ML-r²SCAN and HSE06 gives CrVSiO5 [C2/c] a static relative permittivity of 11.4. ML-r²SCAN, with HSE06's ε∞ gives NiNbVO6 [C2/m] a static relative permittivity of 25.7.